A fitted model's guesses for materials that may not exist (not simulated directly)

- Re3Pd deposited on SiO2: ML-r2SCAN (remark: a learned potential made the glass) work of separation W_sep without relaxation 0.7 J/m^2
- Nb2Fe3Pd (space group P63/mmc): ML-r2SCAN Drude plasma frequency 2.2 eV
- Pb0.5Sr0.5SnO3/KNb0.75Ta0.25O3 heterojunction, strained to La0.5Y0.5Al0.25Sc0.75O3 (001): an ML model of a dielectric-dependent hybrid + SOC (remark: this method failed a lab check) ΔEc (KTa0.25Nb0.75O3 relative to Sr0.5Pb0.5SnO3) -0.9 eV
- Cd2TeSe (space group P-4m2), terbium substitutional on cadmium (TbCd), in the growth that favours it most: ML-r²SCAN+rVV10 with HSE06 band edges (remark: further charges may be stable) E_form (EF at midgap) 0.8 eV
- KTaO3/SrHfO3 on Sr0.5Pb0.5HfO3(001): an ML model of a dielectric-dependent hybrid + SOC (remark: this method failed a lab check) ΔEv (KTaO3 relative to SrHfO3) 0.5 eV
- CuTmPbSe3 (space group Pnma): ML-r2SCAN E_form -1.2 eV atom⁻¹
- interface between Tl(0001) and BN(0001) (layered boron nitride structure): ML-r²SCAN+rVV10 (remark: this method failed a lab check) W_sep 0.3 J/m^2
- amorphous Ge48Sb12Se40: ML-r²SCAN+rVV10 (remark: a learned potential made the glass) density 5.0 g cm⁻³
- Cu3CoRh2O6 (space group P-3m1): ML-r²SCAN+U estimated electronic band gap 1.2 eV
- a-Ba0.87Bi0.13O1.065: ML-r²SCAN+rVV10 (remark: a learned potential made the glass) density 5.9 g cm⁻³
- Ba2LiScSi5C2 (space group Cm): ML-r²SCAN+rVV10 E_form -0.4 eV atom⁻¹
- two-layer GeReTe4: ML-r²SCAN+rVV10 (remark: this method failed a lab check) work of separation W_sep 0.34 J/m^2
- C13H11Cl2N (space group P-1): ML-r²SCAN+rVV10 electron effective mass m* 6 m_e
- GeF5 (space group Pbcm), neutral germanium vacancy defect (VGe), Ge-rich: ML-r²SCAN+U+rVV10 defect formation energy 13.2 eV
- Ga2ZnSiAs4 (space group I-4), gallium diffusion via vacancies, ion charge: 3, path: the easiest: ML-HSE06 on a learned potential's paths migration energy barrier 1.8 eV
- Cmcm V2B3(010) on Fm-3m PbTe(110): ML-r²SCAN+rVV10 with HSE06 band edges (remark: this method failed a lab check) Ec − EF at the interface -0.2 eV
- film of MgF2(101) [P42/mnm] on CaSnO3(0001) [R-3]: ML-r²SCAN+rVV10 with HSE06 band edges ΔEv (MgF2 relative to CaSnO3) -3.9 eV
- IrGe4(10-10) [P3121]/AlN(11-20) [P63mc] Schottky contact: ML-r²SCAN+rVV10 with HSE06 band edges (remark: this method failed a lab check) Ec − EF at the interface 2.7 eV
- GaSb(100) contacted by La4Rh3: ML-r²SCAN with HSE06 band edges (remark: this method failed a lab check) Ec − EF at the interface 0.0 eV
- Hf11Zr7Mn2In9As4Pd2 (space group Pmmm): ML-r2SCAN Drude plasma frequency 2.2 eV
- Sn4LiK2As5Te2 (space group Cmc21): ML-DD-RSH-CAM with spin-orbit coupling estimated electronic band gap 1.0 eV
- AgPd4Mn (space group C2/m): ML-r2SCAN bulk modulus K 152 GPa
- Zn6VTaP4(100) slab (space group Cmcm): ML-RPBE ΔE_O (RPBE) -0.3 eV
- a-Ge0.09As0.19S0.72: an ML model of a learned potential density 2.6 g cm⁻³
- TiCuSn (space group Pnma), neutral Cu vacancy, Cu-rich: ML-r2SCAN defect formation energy 0.6 eV
- Rh12CrMo3(0001) slab (space group P-6m2): ML-r2SCAN work function 4.9 eV
- BaSnO3/KNbO3 on KNbO3(001): an ML model of a dielectric-dependent hybrid + SOC (remark: this method failed a lab check) ΔEc (KNbO3 relative to BaSnO3) -0.2 eV
- TaV2 on InP(001): ML-r²SCAN with HSE06 band edges (remark: this method failed a lab check) Ec − EF at the interface 0.4 eV
- GaSb0.25As0.75/AlAs heterojunction, strained to In0.25Ga0.75P (001): ML-HSE06 + SOC (remark: this method failed a lab check) ΔEc (AlAs relative to GaAs0.75Sb0.25) -0.2 eV
- Ta3Sn6Ge2Pt4Rh8 (space group Cmcm): ML-r2SCAN bulk modulus K 180 GPa
- GaCuMn4C2 (space group P-6m2): ML-PBEsol E_form 0.0 eV atom⁻¹
- PbSb2V2O11 (space group R-3m): ML-r2SCAN estimated electronic band gap 3.3 eV